These calculated values have been blurred a little, so none is exact

A Sn_Hf substitution paired with Y in place of one Hf atom in baddeleyite-type HfO2 was studied in approximate HSE06 (remark: the host may rearrange around Y_Hf(+1)), where its stabilization energy of the pair in Sn_Hf(0) + Y_Hf(+1) → Sn_Hf–Y_Hf(+1) equals 0.03 eV.